Formula	Space group	System	Functional	Remark	Result
Ga2AsP	P-4m2	Mg on Ga's site, in the growth that favours it most	ML-r²SCAN with HSE06 band edges	further charges may be stable	formation energy with the Fermi level at midgap 0.27 eV
rhombohedral Tl₂TaNbO₆	R3	Tl-on-Ta antisite (Tl_Ta)	an ML model of the study of a defect (r²SCAN, against HSE06's band edges)	further charges may be stable	ΔEf of the defect at midgap under optimal growth conditions for its formation 1.34 eV
monoclinic BaGa₂Ge₂O₈	P2₁/c	interstitial C atom (Cᵢ), growth conditions most conducive to defect formation	ML-r²SCAN with HSE06 band edges	further charges may be stable	formation energy with the Fermi level at midgap 3.07 eV
LaMg4CuHg2S4	P1	Hg vacancy, in the growth that favours it most	ML-r²SCAN+rVV10 with HSE06 band edges	further charges may be stable	formation energy with the Fermi level at midgap 0.85 eV
rhombohedral CuSbS₃	R3̄	C substitutional on S (C_S), growth conditions most conducive to defect formation	ML-r²SCAN+rVV10 with HSE06 band edges	further charges may be stable	formation energy with the Fermi level at midgap 4.36 eV
tetragonal AgAl₃As₂Se₂	P4̄m2	Ti substitutional on Al (Ti_Al), growth conditions most conducive to defect formation	ML-r²SCAN+rVV10 with HSE06 band edges	further charges may be stable	formation energy with the Fermi level at midgap 1.52 eV
monoclinic Y₂Si₂O₇ (yttrium pyrosilicate)	P2₁/c	interstitial Mg atom (Mgᵢ)	an ML model of the study of a defect (r²SCAN, against HSE06's band edges)	further charges may be stable	ΔEf of the defect at midgap under optimal growth conditions for its formation 0.64 eV
monoclinic KPrO₂	P2₁/c	K-on-Pr antisite (K_Pr), growth conditions most conducive to defect formation	ML-r²SCAN with HSE06 band edges	further charges may be stable	formation energy with the Fermi level at midgap -0.10 eV
Bi3O2S3	I4/mmm	interstitial Ga	an ML model of the study of a defect (r²SCAN+rVV10, against HSE06's band edges)	further charges may be stable	ΔEf of the defect at midgap under optimal growth conditions for its formation 2.14 eV
tetragonal CuGa₃As₂Se₂	P4̄m2	Zn substitutional on Ga (Zn_Ga), growth conditions most conducive to defect formation	ML-r²SCAN with HSE06 band edges	further charges may be stable	formation energy with the Fermi level at midgap 0.21 eV
ZnSe	F-43m	Cl on Se's site, in the growth that favours it most	ML-r²SCAN with HSE06 band edges	further charges may be stable	formation energy with the Fermi level at midgap 0.21 eV
ZnP2	P21/c	C on P's site	an ML model of the study of a defect (r²SCAN, against HSE06's band edges)	further charges may be stable	ΔEf of the defect at midgap under optimal growth conditions for its formation 1.82 eV